Machine-learning estimates, not calculations

We ran ML-predicted HSE on a V_O-P_Hf pair in monoclinic hafnium oxide (remark: shallow levels aren't counted) and found that its (+1/0) level's depth below the conduction band minimum is 1.63 eV.